Ti₂Co₆NiSi₃ in P3̄m1 / ML-r²SCAN / bulk modulus B 213 GPa
melt-quenched amorphous Ti₀.₃₉Hf₀.₃₄Zr₀.₁₄Y₀.₁₃O₁.₉₄ / ML-r2SCAN with HSE06's shift (remark: a learned potential made the glass; this method failed a lab check) / estimated optical band gap (Tauc) 4.32 eV